Estimates for ideal, clean interfaces

* C2/c BiVO4(110) on C2/m ZnV2O6(001): ML-r2SCAN+rVV10 work of separation per unit area 0.88 J m-2